Output of a DFT surrogate (not first-principles results).

BaPb₅ (space group P6/mmm), Pb diffusion via vacancies, path: the easiest by ML-r2SCAN on a learned potential's paths => barrier height for migration 0.24 eV
BaZr on a ZrO₂ substrate by ML-r2SCAN meta-GGA (remark: a learned potential made the glass; this method failed a lab check) => Φ_m,eff 3.56 eV
Si₀.₆₇Y₀.₂₄Ta₀.₀₉O₁.₉₃ glass by ML-HSE06 hybrid DFT (remark: a learned potential made the glass) => estimated bandgap with tail states 5.49 eV
amorphous Co49Al45Zr6 oxide by ML-r2SCAN+rVV10 (remark: a learned potential made the glass) => E_form -2.60 eV atom⁻¹
KNbO3/SrHf0.25Sn0.75O3 on SrSnO3(001) by an ML model of a dielectric-dependent hybrid with spin–orbit coupling (remark: this method failed a lab check) => conduction-band edge of SrHf₀.₂₅Sn₀.₇₅O₃ above that of KNbO₃ 1.81 eV
Pd₇PtIn₂Al₂ (space group Pmm2) by ML-r2SCAN+rVV10 => estimated band gap 0.00 eV
titanium lutetium oxynitride glass (Lu/(Ti+Lu) = 0.49, N/(N+O) = 0.67) by ML-r2SCAN with HSE06's shift (remark: a learned potential made the glass; this method failed a lab check) => estimated Tauc band gap 2.92 eV
CdAl2S4 (space group Fd-3m) by ML-r2SCAN, quasi-harmonic to first order => average linear CTE at 300 K (r2SCAN) 7.8 ppm/K
CuAu(101) on a LaScO₃(100) substrate by ML-r2SCAN+rVV10 (remark: this method failed a lab check) => interface separation energy 1.10 J m-2
Zn₂Au₁₂SeS (space group P4/mmm) by ML-r2SCAN meta-GGA => plasma frequency ω_p 4.43 eV
single-layer WSe₂ in contact with Pt(100) by ML-r2SCAN+rVV10 with HSE06 band edges (remark: this method failed a lab check) => electron injection barrier 1.10 eV
interface of InₓGa₁₋ₓAs (x = 0.3125) with In₀.₉₃₇₅Ga₀.₀₆₂₅As₀.₂₅P₀.₇₅ on a (001) GaAs substrate by ML-HSE06 with spin–orbit coupling (remark: this method failed a lab check) => conduction-band edge of In₀.₉₃₇₅Ga₀.₀₆₂₅As₀.₂₅P₀.₇₅ above that of In₀.₃₁₂₅Ga₀.₆₈₇₅As 0.04 eV